Machine-learning estimates, not calculations

Compound & Symmetry & System & Method & Result \\
\hline
HfO2 & - & Co atom at an interstitial site carrying total charge +3, monoclinic & surrogate HSE06 & migration barrier 3.54 eV \\
SiC & P63mc & Cr_C–V_C pair carrying total charge -2, 4H & surrogate r2SCAN & activation energy for migration 4.45 eV \\